Estimated by a model fitted to DFT

ML-HSE predicts that the Al-Au pair (Al_Si–Au_C) in 4H-SiC has an Eb for EF at the CBM (> 0 is attractive) of -0.9 eV.